Rough figures, taken from calculations and perturbed at random

With approximate HSE06, we obtain for In substituting for Si next to a C interstitial in diamond cubic Si [Fd-3m] a E(0/-1) − E_VBM of 0.56 eV.